Learned estimates of DFT results for known or invented materials (not simulated directly).

We ran ML-r2SCAN on the Ca–Zn antisite pair in calcium zinc oxide CaZnO2 (R-3m) (charge: 0) and found that its site-exchange energy for two neighboring atoms is 0.21 eV.

We ran ML-r²SCAN+rVV10 on the (20-1) surface plane of GeTi4O (C2/c) and found that its surface energy σ is 2.22 J/m².

We ran ML-r²SCAN+rVV10 with HSE06 band edges on I41/a NbO2(100) on Fm-3m KBr(100) and found that its valence band offset (NbO2 relative to KBr) is 2.58 eV.

When NaCuZnF6 (P-31c) is calculated with ML-r2SCAN, the formation energy from the elements is -2.29 eV per atom.

When the potassium lithium titanium sulfide K2Li2TiS4 (P42/mcm) is calculated with ML-r2SCAN, the G is 14.4 GPa.

When In solute in Cu at 500 K is calculated with ML-r2SCAN, the grain-boundary segregation free energy ΔG_seg is -0.56 eV.

When TlNpO2(CO3) (P63/mmc) is calculated with ML-r²SCAN0, the predicted band gap is 4.85 eV.

We ran ML-r2SCAN on C6H18ClN3O7S (P31c) and found that its ε(0) is 4.28.

When the radium thallium fluoride RaTl2F8 (C2/m) is calculated with ML-r2SCAN, the effective mass of electrons is 0.52 mₑ.

We ran ML-DD-RSH-CAM with spin-orbit coupling on KAgZrF6 (P312) and found that its predicted band gap is 8.99 eV.

We ran ML-r²SCAN+U on Co2IrRh4WO12 (P21/c) and found that its K0 is 228 GPa.

When Ba2NdInO6 (C2/m) is calculated with ML-r2SCAN (remark: without LO-TO splitting), the highest optical phonon frequency at Γ is 726 1/cm.